## LaPdPt [Cmce, #64]
ML-DFT-r2SCAN results
predicted VBM–CBM gap: 0.00 eV

## Cl in Au at 550 K
ML-DFT-r2SCAN results
GB segregation free energy: -0.54 eV

## Ca3Si4 [P63/m], (0001) surface
ML-DFT-r2SCAN results
E_vac − E_VBM: 3.35 eV

## Y14Al3Cu45Au18 [P1, #1], (01-3) face
ML-DFT-r2SCAN results
WF: 3.99 eV

## mercury diiodide (HgI2) [P4_2/nmc, #137], (001) face
ML-r2SCAN+rVV10 results
E_vac − E_VBM: 6.33 eV

## Ni3HgGeS2 [R-3m, #166]
ML-DFT-r2SCAN results
shear modulus: 30.3 GPa

## Cs9Sb3Ru2F24 [Pc], (100) surface
ML-DFT-r2SCAN results
E_vac − E_VBM: 3.29 eV

## MgAl2Te4 [R-3m]
ML-r2SCAN+rVV10 results
electron band mass: 0.29 m0

## amorphous (Y2O3)0.29(HfO2)0.542(BaO)0.168
ML-r2SCAN+rVV10 results
remark: a learned potential made the glass
modulus of elasticity in tension: 106 GPa

## Ca4MgSn2N6 [Fddd], Sn on Mg's site
ML-DFT-HSE06 results
remark: further charges may be stable
charge-state transition level (0/-) referenced to the VBM: 2.35 eV

## CsLaCdAs2Se7 [P3m1]
ML-r2SCAN+rVV10 results
compression modulus: 23.2 GPa

## Tm2Cu4BiTe2S3 [P2/m, #10], (001) face
ML-DFT-r2SCAN results
specific surface energy: 0.24 J/m^2